Surrogate-model predictions

## o-hafnium(IV) oxide (space group Pca2<sub>1</sub>, no. 29), defect pair of a N interstitial defect and F on the O site (N<sub>i</sub>–F<sub>O</sub>)
estimated HSE06 hybrid DFT results
remark: shallow levels aren't counted
(−2/0) defect level above the top of the valence band: 5.31 eV